Task: estimate the ML-r2SCAN result for the Mg-Al-Zn-Fe compound MgAl₆ZnFe₆ (space group Imm2, No. 44).
Answer: reflectivity (450 nm) 51 %